1. PZr₃ (P4₂/n), (101) facet: ML-r2SCAN work function Φ 3.43 eV
2. Be₂FeN₁₀Zr₈ (I4mm): ML-r2SCAN rigidity modulus 158 GPa